Estimates, from a fitted model

For each compound: ML-estimated bulk modulus [GPa]; ML-estimated formation enthalpy [eV/atom]; ML-estimated Debye temperature [K]; ML-estimated melting point [K]; ML-estimated thermal conductivity [W/(m K)]
Al3Te5, 26.0 -0.67 200 1191 1.91
MnZnCoO4, 179 -1.8 500 1600 3.62
cubic Co2C3O9 (I213, #199), 56 -1.4 450 959 4.54
CoNa2SCl2O9, 30.9 -1.0 320 616 1.43
CaAgN, 86 -0.49 330 1384 3.45
Al0.704Ni0.794Pb0.0402Au0.4618, 158 -0.47 300 1335 28.0
MgN6, 32.8 0.21 390 590 5.2
Os2Sr2O7, 150 -2.0 400 1760 3.45
CrInBr6, 17.4 -1.0 160 741 0.88
AsRh3Pb2, 126 -0.25 240 1255 12.0
RbAs3, 13.1 -0.28 150 757 1.17
Fe2.7Mn0.3N, 172 -0.11 430 1366 7.7
cubic H2P (Fm-3m, #225), 6.5 0.01 250 237 5.9
Zr6PdSiIn4, 116 -0.66 300 1748 8.6
Mn0.7Fe0.3O, 141 -1.8 470 1802 4.35
Tb2Se5, 60 -1.5 220 1453 7.4
CrAgS0.4Se1.6, 61 -0.55 180 1228 0.426
Ag4EuSe3, 54 -0.66 160 1192 0.464
PbNa2O2, 37.1 -1.4 250 1014 2.10
RhI3O9, 37.5 -0.39 250 747 1.86
Zn0.72Cu0.28O, 130 -1.5 390 1723 8.1
SmP3Br18, 10.1 -0.70 120 421 0.59
Ba0.92Ni4Sb9.5Sn2.5, 77 -0.31 250 1098 12.3
InCTi3N, 187 -1.1 560 2228 16.8
Ca3.59Er0.41Sb3, 43.8 -1.1 250 1726 1.05
Ag2HfTe3, 36.7 -0.53 150 1186 0.484
Tb2Zr2O7 (Fd-3m), 169 -3.8 520 2512 1.94
Y1.2Al0.8O3, 146 -3.8 570 2289 6.3
TbNd6PO13, 139 -3.7 400 2264 1.54
RuRbI4, 11.6 -0.66 100 658 0.67
hexagonal Zn0.88Cd0.12S (P63mc, #186), 74 -1.0 320 1718 5.7
NiSc3O, 115 -1.6 430 1698 11.4